Estimated by a model fitted to DFT

1. TaB₂(0001)/MgB₉N(0001) interface: ML-r2SCAN+rVV10 (remark: this method failed a lab check: work of separation) work of separation 4.31 J/m²
2. Sr(0001)/Cs₂PbCl₆(110) interface: ML-r2SCAN+rVV10 (remark: this method failed a lab check: work of separation) work of separation 2.81 J/m²
3. Au(111) on a Ti-ended Ti₅Si₃(0001) substrate: ML-r2SCAN+rVV10 (remark: this method has passed no lab check, and failed one on pairs that react) work of separation 3.33 J/m²
4. CrSb(101̄0)/Co₂AlSi₂(0001) interface: ML-r2SCAN+rVV10 work of separation 2.03 J/m²
5. P63/mmc V2AlC(10-10) on Fm-3m Xe(100): ML-r2SCAN+rVV10 (remark: this method failed a lab check: work of separation) work of separation 0.15 J/m²
6. Er(0001)/MnGa(001) interface: ML-r2SCAN+rVV10 work of separation 3.1 J/m²
7. Nb(100)/HgI₂(001) interface: ML-r2SCAN+rVV10 (remark: this method failed a lab check: work of separation) work of separation 2.18 J/m²
8. P6/mmm TaB2(10-12) on Fd-3m LaRu2(100): ML-r2SCAN+rVV10 work of separation 4.11 J/m²